Values estimated by a neural network for possibly hypothetical materials:

We ran ML-r2SCAN on a Sr/Ga2AsP(110) Schottky contact and found that its interfacial energy γ is -2.07 J m-2. When amorphous Ga16Si17Ge13S54 is calculated with ML-r2SCAN+rVV10 (remark: a learned potential made the glass), the volumetric mass density is 2.89 g/cm^3.